Surrogate-model predictions

Q: What does ML-estimated r2SCAN+rVV10 give for TeO2 (101) [P41212] grown on Rb2ZnCl4 (001) [Pnma]?
A: The work of separation is 0.3 J/m².

Task: estimate the ML-estimated r2SCAN+rVV10 result for LuNiSb (100) [F-43m] grown on RuSe2 (100) [Pa-3].
Answer: work of separation 2.13 J/m²

Task: estimate the ML-estimated r2SCAN+rVV10 result for IrF3 (01-12) [R-3c] grown on SiO2 (10-10) [P3221].
Answer: work of separation 3.5 J/m²

Task: estimate the ML-estimated r2SCAN+rVV10 result for GaSb (100) [F-43m] grown on CaCl2 (100) [Pnnm].
Answer: work of separation 0.3 J/m²

Q: What does ML-estimated r2SCAN+rVV10 give for Pnnm Pd2B(101) on Im-3m Ta(110)?
A: The work of separation is 4.57 J/m².

Task: estimate the ML-estimated r2SCAN+rVV10 result for AuSn (0001) [P63/mmc] grown on KF (100) [Fm-3m] (remark: this method failed a lab check: work of separation).
Answer: work of separation 0.25 J/m²

Q: What does ML-estimated r2SCAN+rVV10 give for BaS (100) [Fm-3m] grown on NaI (100) [Fm-3m]?
A: The work of separation is 0.55 J/m².

Q: What does ML-estimated r2SCAN+rVV10 give for HgIn (10-14) [R-3m] grown on HoAs (100) [Fm-3m]?
A: The work of separation is 1.09 J/m².

Q: What does ML-estimated r2SCAN+rVV10 give for the Hf-terminated HfB2 (0001)–Nb (110) interface (remark: this method has passed no lab check, and failed one on pairs that react)?
A: The work of separation is 4.66 J/m².

Task: estimate the ML-estimated r2SCAN+rVV10 result for Hf3AlN (021) [Cmcm] grown on ThIr5 (10-10) [P6/mmm].
Answer: work of separation 5.57 J/m²

Task: estimate the ML-estimated r2SCAN+rVV10 result for LaRu2 (111) [Fd-3m] grown on LaMg3 (111) [Fm-3m].
Answer: work of separation 3 J/m²

Q: What does ML-estimated r2SCAN+rVV10 give for MnPd (101) [P4/mmm] grown on Cu3NbSe4 (110) [P-43m] (remark: this method failed a lab check: work of separation)?
A: The work of separation is 1.55 J/m².

Task: estimate the ML-estimated r2SCAN+rVV10 result for Zr3GeO8 (101) [I-42m] grown on ZnSnP2 (110) [I-42d].
Answer: work of separation 1.39 J/m²

Task: estimate the ML-estimated r2SCAN+rVV10 result for TmAu (111) [Pm-3m] grown on ZnGa2O4 (100) [Fd-3m] (remark: this method failed a lab check: work of separation).
Answer: work of separation 3.51 J/m²

Task: estimate the ML-estimated r2SCAN+rVV10 result for R3m CsGeI3(11-20) on Pnma LaYO3(001).
Answer: work of separation 0.44 J/m²

Q: What does ML-estimated r2SCAN+rVV10 give for Zr2Se (100) [Pnnm] grown on YAlO3 (001) [Pnma] (remark: this method failed a lab check: work of separation)?
A: The work of separation is 1 J/m².